## GaAs₀.₁₂₅Sb₀.₈₇₅/In₀.₈₇₅Ga₀.₁₂₅As₀.₆₈₇₅P₀.₃₁₂₅ heterojunction, (110) orientation, at the in-plane lattice constant of InP
ML-HSE06+SOC results
estimated first layer's gap: 0.58 eV

## B11H15N5O3S (space group P21)
ML-r2SCAN+rVV10 results
electron mass (along c): 4.9 m_e

## cesium erbium mercury telluride (CsErHgTe₃) (space group Cmcm)
ML-r2SCAN+rVV10 results
mean phonon frequency: 82 cm-1

## Sr2Be21P2Se3S12 (space group P21/c)
ML-r²SCAN results
estimated gap slope with log volume: 1.85 eV

## intermetallic LaRhZn₃ (space group P2₁/m)
ML-r²SCAN results
lowest plasmon: 12.8 eV

## Fd-3m PrPt2(100) on I-42m Ag2ZnSnS4(001)
ML-r2SCAN+rVV10 results
shortest distance across: 2.49 Å

## Mg5Ba2Sn (space group Immm)
ML-r²SCAN results
Debye temperature: 243 K

## MoCrO₄Cl (space group P1)
ML-r2SCAN+U shifted to the HSE06 gap results
estimated onset above band gap: 0.145 eV

## indium molybdenum silicide (In₂MoSi) (space group P2₁/m)
ML-r²SCAN results
interband ε2 (1.5 eV): 22.7

## Mg₆YRhB₆O₁₈ (space group R-3)
ML-r2SCAN shifted to the HSE06 gap results
refractive index at long wavelengths: 1.76

## intermetallic La₃CuAg₂In₃ (space group P-62m)
ML-r²SCAN results
cohesive energy: 3.67 eV/atom

## ordered Zr₀.₂₅Ti₀.₇₅C (space group R-3m)
ML-r²SCAN results
absorption of a small sphere in water (700 to 1350 nm): 5.85 μm²/μm³

## Nb2GaRh3 (space group Cmmm)
ML-r²SCAN results
resistivity times mean free path along worst axis: 18.1 ×10⁻¹⁶ Ω m²

## barium indium oxide (BaIn₂O₄) (space group P2₁/c), (011) surface, from the bulk band edges
ML-HSE06 results
electron affinity: 3.14 eV

## intermetallic PdCu₂Ag₂Zn₂ (space group Pm)
ML-r²SCAN results
elastic constant (C33): 181 GPa

## C₉H₁₂BNO₄ (space group P2₁)
ML-r2SCAN+rVV10 shifted to the HSE06 gap results
birefringence at long wavelengths: 0.189